Surrogate-model predictions

{"compound": "wurtzite AlN", "space_group": "P63mc", "system": "Sn on the Al sublattice with Be substituting for Al as its nearest neighbour", "method": "ML-HSE06", "remark": "shallow levels aren't counted", "transition level above valence band (0/-2) [eV]": 4.96}
{"compound": "polar orthorhombic HfO2", "system": "Sc_Hf-Ta_Hf complex", "method": "estimated HSE06", "remark": "shallow levels aren't counted", "transition level above valence band (-5/-6) [eV]": 5.84}